Crystal  Symmetry  Case  Method  WF [eV]
Sr3Cu4Zn2 intermetallic  C2/m  (001) facet  ML-r2SCAN  2.6
lithium thorium germanide Li4ThGe2  P4_2/mnm  (110) facet  ML-r2SCAN  2.9
BiSe3Si2Zr3 (11-22)  P3m1  -  ML-r2SCAN  4.5
scandium hafnium nitride ScHf5N3  C2/m  (110) facet  ML-r2SCAN  3.4
LaYRhZn intermetallic  F-43m  (110) facet  ML-r2SCAN  3.0
Ca2LaY5Te8  P4/mmm  (101) surface  ML-r2SCAN+rVV10  2.9
W2V3Sn3  Ibam  (211) surface  ML-r2SCAN  4.4
nickel rhodium germanide Ni2Rh3Ge5  Amm2  (122) facet  ML-PBEsol  4.7
zirconium titanium copper nitride Zr7Ti18CuN30  Pnma  (001) facet  ML-r2SCAN+rVV10  4.3
cobalt palladium carbide CoPdC  F-43m  (110) facet  ML-r2SCAN  4.5
Pt2CdAl  Pbcm  (010) surface  ML-r2SCAN+rVV10  4.4
anti-ThCr2Si2-type BiLa2O2 (110)  -  -  ML-r2SCAN  3.0
titanium gallium aluminum silicide Ti2GaAl4Si  C2/m  (31-2) facet  ML-PBEsol  4.3
IrAuGa intermetallic  P6_3/mmc  (0001) facet  ML-r2SCAN  4.8
molybdenum cobalt silicide Mo4CoSi3  I4/mcm  (321) facet  ML-r2SCAN  4.5
lutetium silver silicide Lu5Ag3Si  C2/m  (010) facet  ML-r2SCAN  3.6